Estimated by a model fitted to DFT

1. wurtzite GaN, empty Ga lattice site as a nearest neighbour of S on the N sublattice: ML-estimated HSE06 (remark: shallow levels aren't counted) ε(-1/-2) above the valence band maximum 1.89 eV
2. rutile TiO2 (P42/mnm), nearest-neighbour pair of La occupying one Ti site and an extra O atom between lattice sites: estimated HSE06 binding energy evaluated at the host's own trapped hole's level 0.34 eV
3. polar orthorhombic HfO2, Fe at a Hf site paired with a Re atom occupying a Hf site: surrogate HSE06 binding energy (positive if they attract) (Fe_Hf(-1) + Re_Hf(+2) → Fe_Hf–Re_Hf(+1)) 0.48 eV
4. SiC, interstitial Mg atoms with charge +2, 3C: surrogate r2SCAN energy barrier for diffusion (excluding formation) 2.55 eV